# Learned estimates of DFT results for real and hypothetical materials (not first-principles results)

Task: estimate the ML-r²SCAN+rVV10 result for non-crystalline WO₃-Sc₂O₃-La₂O₃-ZrO₂ (19.6 mol% Sc₂O₃, 18.9 mol% ZrO₂ and 15.5 mol% La₂O₃, balance WO₃) (remark: a learned potential made the glass).
Answer: E 79 GPa

Task: estimate the ML-r²SCAN+rVV10 result for amorphous W55Sn31In14 oxide (remark: a learned potential made the glass).
Answer: E 58 GPa

Task: estimate the ML-r²SCAN+rVV10 result for non-crystalline SiO₂-TiO₂-B₂O₃ (33.3 mol% TiO₂ and 11.1 mol% B₂O₃, balance SiO₂) (remark: a learned potential made the glass).
Answer: E 57 GPa

Q: What does ML-r²SCAN+rVV10 give for non-crystalline Te₆₉Si₁₉Ge₁₂ (remark: a learned potential made the glass)?
A: The E is 18.0 GPa.

Task: estimate the ML-r2SCAN result for a-Fe₄₉B₂₈Co₁₄Si₉ (remark: a learned potential made the glass; the modulus is about 15% above a fully relaxed glass's).
Answer: E 200 GPa

Q: What does ML-r²SCAN+rVV10 give for non-crystalline ZrO₂/SrO/Al₂O₃-doped SiO₂ (17.4 mol% ZrO₂, 3.1 mol% SrO and 2.6 mol% Al₂O₃) (remark: a learned potential made the glass)?
A: The E is 68 GPa.

Q: What does ML-r²SCAN+rVV10 give for amorphous Si63Mg29Al8 oxide (remark: a learned potential made the glass)?
A: The E is 83 GPa.

Q: What does ML-r2SCAN give for a-Fe₈₃W₈P₇Ta₂ (remark: a learned potential made the glass; the modulus is about 15% above a fully relaxed glass's)?
A: The E is 152 GPa.

Q: What does ML-r²SCAN+rVV10 give for non-crystalline Se₉₄S₆ (remark: a learned potential made the glass)?
A: The E is 11.2 GPa.

Task: estimate the ML-r²SCAN+rVV10 result for non-crystalline Te₄₉P₃₃Sb₁₈ (remark: a learned potential made the glass).
Answer: E 22.6 GPa

Task: estimate the ML-r²SCAN+rVV10 result for non-crystalline Sb₅₅Se₃₂Ti₁₃ (remark: a learned potential made the glass).
Answer: E 30.8 GPa

Q: What does ML-r²SCAN+rVV10 give for amorphous La42Mg40Bi18 oxide (remark: a learned potential made the glass)?
A: The E is 78 GPa.

Q: What does ML-r²SCAN+rVV10 give for non-crystalline Al₂O₃-SiO₂-La₂O₃ (27.6 mol% SiO₂ and 10.3 mol% La₂O₃, balance Al₂O₃) (remark: a learned potential made the glass)?
A: The E is 119 GPa.

Task: estimate the ML-r2SCAN result for a-Fe₆₀Mo₃₆P₄ (remark: a learned potential made the glass; the modulus is about 15% above a fully relaxed glass's).
Answer: E 155 GPa

Q: What does ML-r²SCAN+rVV10 give for non-crystalline PbO-TiO₂-Nb₂O₅-SnO₂ (16.1 mol% TiO₂, 9.7 mol% SnO₂ and 7.5 mol% Nb₂O₅, balance PbO) (remark: a learned potential made the glass)?
A: The E is 41.4 GPa.

Task: estimate the ML-r²SCAN+rVV10 result for non-crystalline Hf₀.₅₈La₀.₃Al₀.₁₂OxNy (N/(N+O) = 0.1) (remark: a learned potential made the glass).
Answer: E 119 GPa